- IrPSe (Pca21), F on Se's site: ML-HSE06 (remark: further charges may be stable) transition level above valence band (+1/0) 1.57 eV
- Ir2TaZrGeSb (P-4m2), Ir-site vacancy: ML-r2SCAN with HSE06 band edges (remark: further charges may be stable) transition level above valence band (+1/0) 1.14 eV
- Cu3YS3 (R-3), S self-interstitial: ML-HSE06 (remark: further charges may be stable) transition level above valence band (+1/0) 0.12 eV
- Ga2O3 (C2/m), substitutional Cr impurity at the Ga site: ML-HSE06 (remark: further charges may be stable) transition level above valence band (+1/0) 1.25 eV
- PbS2C2N2 (C2/c), N self-interstitial: ML-HSE06 (remark: further charges may be stable) transition level above valence band (+1/0) 0.91 eV
- Ba2GaNbO6 (Fm-3m), F on O's site: ML-DD-RSH-CAM (remark: further charges may be stable) transition level above valence band (+1/0) 4.55 eV
- Mg4P6N12Se (I-43m), Se-site vacancy: ML-HSE06 (remark: further charges may be stable) transition level above valence band (+1/0) 2.68 eV
- Ba2GeSb4S10 (P42/mbc), substitutional O impurity at the Sb site: ML-r2SCAN+rVV10 with HSE06 band edges (remark: further charges may be stable) transition level above valence band (+1/0) 0.55 eV